- Na3CuTa4O12 in Pm: ML-r2SCAN+rVV10 bulk elastic modulus 170 GPa
- monoclinic Fe(TeO4)F in C2/c: ML-HSE electronic dielectric constant 3.70
- amorphous ZrO2/V3Sb interface, with 2 O/nm² at the interface: ML-r²SCAN (remark: a learned potential made the glass) W_sep (unrelaxed) 2.48 J m-2
- (001) monoclinic Hf4C3N surface in C2/m: ML-r²SCAN surface energy σ 2.87 J m-2